# Approximate values from a learned model for real and hypothetical materials (not first-principles results)

We ran ML-r2SCAN with HSE06's shift on amorphous Ti65Si31Zr4 oxide (remark: a learned potential made the glass; this method failed a lab check) and found that its estimated E_Tauc is 4.27 eV.

When amorphous Hf62Ti28Zr10 oxide is calculated with ML-r2SCAN with HSE06's shift (remark: a learned potential made the glass; this method failed a lab check), the estimated E_Tauc is 4.32 eV.

When amorphous B0.7Si0.3O1.004N0.43 is calculated with ML-r2SCAN with HSE06's shift (remark: a learned potential made the glass; this method failed a lab check), the estimated E_Tauc is 5.34 eV.

We ran ML-r2SCAN with HSE06's shift on amorphous Ge40S42Te18 (remark: a learned potential made the glass; this method failed a lab check) and found that its estimated E_Tauc is 1.01 eV.

We ran ML-r2SCAN with HSE06's shift on amorphous Al74Zr26 oxynitride with 15% N (remark: a learned potential made the glass; this method failed a lab check) and found that its estimated E_Tauc is 4.45 eV.

We ran ML-r2SCAN with HSE06's shift on amorphous Ge5In8Te75S12 (remark: a learned potential made the glass; this method failed a lab check) and found that its estimated E_Tauc is 0.61 eV.

When amorphous Ga0.52Mg0.48O0.996N0.176 is calculated with ML-r2SCAN with HSE06's shift (remark: a learned potential made the glass; this method failed a lab check), the estimated E_Tauc is 3.19 eV.

We ran ML-r2SCAN with HSE06's shift on amorphous Si0.79Ba0.21O0.895N0.597 (remark: a learned potential made the glass; this method failed a lab check) and found that its estimated E_Tauc is 4.94 eV.

We ran ML-r2SCAN with HSE06's shift on amorphous 75.4SiO2-8.6P2O5-10.3CaO-5.7B2O3 (mol%) (remark: a learned potential made the glass; this method failed a lab check) and found that its estimated E_Tauc is 7.42 eV.

When amorphous Ge37Sb16In47 is calculated with ML-r2SCAN with HSE06's shift (remark: a learned potential made the glass; this method failed a lab check), the estimated E_Tauc is 0.27 eV.

When amorphous Mo58Zr25Ti17 oxide is calculated with ML-r2SCAN with HSE06's shift (remark: a learned potential made the glass; this method failed a lab check), the estimated E_Tauc is 4.02 eV.

We ran ML-r2SCAN with HSE06's shift on amorphous 67.5SiO2-22.7P2O5-9.8GeO2 (mol%) (remark: a learned potential made the glass; this method failed a lab check) and found that its estimated E_Tauc is 6.34 eV.